formula  functional  remark  n-type barrier height [eV]
Ta₂AlC contact to 6H-SiC(0001̄)  ML-r²SCAN with HSE06 band edges  this method failed a lab check  0.1
VNi3 on InAlP2(001)  ML-r²SCAN with HSE06 band edges  this method failed a lab check  1.1
Sc₃CoC₄ contact to InGaP₂(110)  ML-r²SCAN with HSE06 band edges  this method failed a lab check  0.7
Sn on F-terminated diamond(111)  ML-r²SCAN with HSE06 band edges  this method failed a lab check  0.9